## Ca2Pt3CuSn4 (P-4m2)
ML-DFT-r2SCAN results
shear modulus: 18.6 GPa